Surrogate-model predictions

[ML-HSE06] beta-Ga2O3 (C2/m, No. 12), complex formed by a Ni interstitial and Sc incorporated on the Ga sublattice (remark: shallow levels aren't counted): transition level above valence band (+1/0) = 3.22 eV
[ML-estimated HSE06] β-Si3N4 (P63/m), Si on N's site next to Sn on Si's site: binding energy (positive if they attract) (Si_N(+1) + Sn_Si(0) → Si_N–Sn_Si(+1)) = 0.69 eV
[ML-HSE06] wurtzite GaN (P63mc), As on N's site next to Cl on N's site (remark: shallow levels aren't counted): transition level below conduction band (+2/0) = 0.21 eV
[estimated HSE06] 2H-MoS2 (P63/mmc), Sn on Mo's site next to Ti on Mo's site: binding energy (positive if they attract) (Fermi level at the conduction band's bottom) = -1.45 eV
[ML-estimated HSE06] polar orthorhombic HfO2 (Pca21, No. 29), complex formed by Na incorporated on the Hf sublattice and Na incorporated on the Hf sublattice: binding energy (positive if they attract) (Na_Hf(-3) + Na_Hf(-1) → Na_Hf–Na_Hf(-4)) = 0.3 eV
[surrogate HSE06] monoclinic ZrO2 (P21/c), C on Zr's site next to interstitial Mn: binding energy (positive if they attract) (C_Zr(-4) + Mn_i(0) → C_Zr–Mn_i(-4)) = 2.46 eV
[ML-predicted r2SCAN] La2O3 (P-3m1), I migration by the vacancy mechanism, hexagonal, on O's site, paired with a vacancy of O, charge +1: migration barrier = 2.86 eV
[surrogate HSE06] ordered Hf0.5Zr0.5O2 (Pc, No. 7), complex formed by La incorporated on the Zr sublattice and Ga incorporated on the Hf sublattice, alloy with ordered site occupancy (remark: shallow levels aren't counted): transition level above valence band (+1/0) = 0.65 eV
[ML-HSE06] alpha-quartz GeO2 (P3121), B on Ge's site next to C on O's site: binding energy (positive if they attract) (B_Ge(-1) + C_O(-2) → B_Ge–C_O(-3)) = -1.58 eV
[ML-predicted HSE06] 4H-SiC, complex formed by Sc incorporated on the C sublattice and N incorporated on the C sublattice (remark: shallow levels aren't counted): transition level above valence band (+3/+2) = 0.09 eV
[ML-predicted r2SCAN] orthorhombic YF3, Se_i migration, q=0: migration barrier = 0.6 eV
[ML-predicted HSE06] ZnGaInO4 (P2/m, No. 10), complex formed by a Fe interstitial and Hf incorporated on the Zn sublattice, alloy with ordered site occupancy: binding energy (positive if they attract) (Hf_Zn(+2) + Fe_i(+2) → Hf_Zn–Fe_i(+4)) = -1.2 eV